compound  symmetry  theory  B0 [GPa]
MgPd2Zn2  Pm  ML-r2SCAN  118
Al2 Au5 Cu6 Ni3 Sr2  P4/mmm  ML-r2SCAN  107
Ag2 Bi1 O5  P-1  ML-r2SCAN+U  62
Ga4 Pd3 Rh1 Sc2  P-4m2  ML-r2SCAN  132
Au2 Mg1 Zr1  P-4  ML-r2SCAN  116
La1 Mo5  P6/mmm  ML-r2SCAN  173
MgZn2Cd2HgTe6  R-3m  ML-r2SCAN  41.8
C11H15N3O4S  P-1  ML-r2SCAN  13.0